Properties predicted by machine learning.

formula	space group	method	predicted E_gap [eV]
Sn4VO8	P42/m, no. 84	ML-hybrid DFT (HSE06)	1.54
Cs6Ba3Nb2Sb4O21	P-1	ML-hybrid DFT (HSE06)	4.39
NaMnSnS4	Cm, no. 8	ML-hybrid DFT (HSE06)	0.95
Ga6Ag5Au10O36	R3m	ML-hybrid DFT (HSE06)	0.00
YSiO3	P-31m	ML-evGW0	6.61
CrGeAsS	P4/nmm, no. 129	ML-hybrid DFT (HSE06)	0.00
HfI2	P63/mmc, no. 194	ML-hybrid DFT (HSE06)	0.80
Mg3In6SiGe2As12	Pmn21, no. 31	ML-G0W0 with spin-orbit coupling	1.00